# Predictions of a model fitted to DFT for possibly hypothetical materials (not first-principles results)

Formula & Symmetry & Method & Remark & Estimated VBM–CBM gap [eV] \\
\hline
Sr2MgIn3 & P-3m1 & ML-r²SCAN & - & 0.00 \\
Al$_{16}$Mn$_{4}$DySr$_{3}$ & Pbam & ML-r²SCAN & 4f levels left out & 0.00 \\
La5SbTe4 & R-3m & ML-r2SCAN+rVV10 & - & 0.00 \\
Pb$_{3}$Sr$_{10}$Sb$_{3}$ & C2 & ML-r2SCAN+rVV10 & - & 0.00 \\